Estimated by a model fitted to DFT

## Sc2O3, Pd atom at an interstitial site [+1], bixbyite
ML-predicted r2SCAN results
migration barrier: 1.24 eV

## zinc-blende GaSb, Ge interstitial carrying total charge +2
surrogate HSE06 results
migration energy: 1.21 eV